cubic TiRu(111) on zircon-type TbPO₄(110) by ML-r²SCAN+rVV10 => minimum distance across the interface d_min 2.0 Å
tetragonal CoMnSnO₄ (P4₃22, no. 95) by ML-r²SCAN+U => estimated smallest direct gap 1.1 eV
rhombohedral Nb₆Al₇ (R3̄m, no. 166) by ML-r²SCAN => absorption cross section per particle volume (C_abs/V) for a small sphere immersed in water, 400 to 700 nm 12 μm²/μm³
AlOBr (P4/nmm) by ML-HSE => estimated direct band gap with SOC 5.6 eV